# Neural-network predictions for materials that may not exist (not calculations)

* NiSiSe<sub>3</sub> (space group C2, monoclinic): ML-HSE06 with spin-orbit coupling where it matters, averaged at 300 K, over all directions avg. m<sub>h</sub>* at the HSE06 level 1.46 m₀
* SrScAgSeS2 (space group Cmcm): ML-r²SCAN and r²SCAN+rVV10 electronic contribution to the dielectric constant 6.90
* RbLuS<sub>2</sub>(10-14) [R-3m]/WO<sub>3</sub>(001) [P4/nmm] heterointerface: ML-r²SCAN+rVV10 with HSE06 band edges valence-band edge of RbLuS<sub>2</sub> above that of WO<sub>3</sub> 2.01 eV
* Y<sub>2</sub>CSe (space group R3m, rhombohedral), interstitial C (C<sub>i</sub>): ML-DD-RSH-CAM (remark: further charges may be stable) (+/0) donor level above the valence band 0.69 eV
* palladium arsenide Pd<sub>8</sub>As (space group I4/mmm, tetragonal): ML-r2SCAN shear modulus G 33.7 GPa
* indium chromium sulfide In<sub>2</sub>Cr<sub>11</sub>S<sub>16</sub> (space group C2/m, monoclinic): ML-r2SCAN predicted bandgap 0.00 eV
* strontium nickel aluminum silicide SrNiAl<sub>4</sub>Si<sub>2</sub> (space group P4/mmm, tetragonal): ML-r2SCAN shear modulus G 62 GPa
* Ge/Si<sub>0.875</sub>Ge<sub>0.0625</sub>Sn<sub>0.0625</sub>, (001) orientation, at the in-plane lattice constant of Ge<sub>0.9</sub>Sn<sub>0.1</sub>: ML-HSE06+SOC (remark: this method failed a lab check) conduction-band edge of Si<sub>0.875</sub>Ge<sub>0.0625</sub>Sn<sub>0.0625</sub> above that of Ge -0.53 eV
* (100) chalcopyrite AgInTe<sub>2</sub> surface: ML-r²SCAN+rVV10 IP 5.25 eV
* lanthanum bismuth telluride La<sub>2</sub>BiTe (space group I4<sub>1</sub>/amd, tetragonal): ML-HSE06 predicted bandgap 0.00 eV
* La2Cu3Ga5 (space group Ibam): ML-r2SCAN Drude plasma frequency 4.21 eV
* AlN(0001) contacted by Ti<sub>2</sub>Ga<sub>3</sub>: ML-r²SCAN with HSE06 band edges (remark: this method failed a lab check) Schottky barrier height for electrons 2.59 eV